CuMgTe2 (copper magnesium telluride) (space group No. 122), (101)-oriented surface | an ML model of the study of adsorption in HSE06 (starting from r2SCAN+rVV10's structures) | adsorption energy of CO by HSE06 -0.57 eV
AlBaFO4Sr2 (space group No. 140), Ni_Al | ML-DD-RSH-CAM (remark: further charges may be stable) | transition level above valence band (0/-1) 3.19 eV
SiAs2O5 (space group Cmc21), (110) surface | ML-r2SCAN+rVV10 | surface energy 0.26 J/m²
amorphous SiO2/HfO2 with an oxide layer of 50% Ga and 50% Al | ML-r2SCAN (remark: a learned potential made the glass; this method failed a lab check; the HfO2 is largely crystalline) | threshold shift 0.169 V
orthorhombic perovskite BaTiO3(010)/KBr(100) junction | ML-r2SCAN+rVV10 with HSE06 band edges | valence offset (film less substrate) 0.12 eV
HgCd5O6 (space group C2/m) | ML-HSE06 + SOC | mean electron mass 0.155 electron masses
ScZn11Al intermetallic (space group No. 44) | ML-r2SCAN | energy of formation -0.14 eV per atom
AlAs4GaSiZn (space group No. 82), (100)-oriented surface, from the bulk band edges | ML-HSE06 | ionization potential 5.50 eV
BiCLa3 (space group No. 65) | ML-r2SCAN | predicted band gap 0.00 eV
Na4MoSe5 (sodium molybdenum selenide) (space group No. 44) | ML-HSE06 | predicted band gap 0.89 eV
(Nb2O5)0.64(Li2O)0.36 glass | ML-r2SCAN (remark: a learned potential made the glass) | static dielectric constant 20.3
Imma Zn2SnO4(001) [spinel (100)] on R-3c LaAlO3(11-20) | ML-r2SCAN+rVV10 (remark: this method failed a lab check) | work of separation 1.62 J/m²
film of GdScO3(001) on TmN(100) | ML-r2SCAN+rVV10 (remark: this method failed a lab check) | work of separation 1.30 J/m²
CaSn2 intermetallic (space group No. 63) | ML-r2SCAN | resistivity at 300 K 28.0 μΩ cm
Mn5Ru intermetallic (space group No. 123) | ML-r2SCAN | plasma frequency 3.73 eV
Al2Be13P28Si13 (space group No. 1), T = 300 K | ML-r2SCAN+rVV10 | isotopically pure lattice thermal conductivity 74 W/(m K)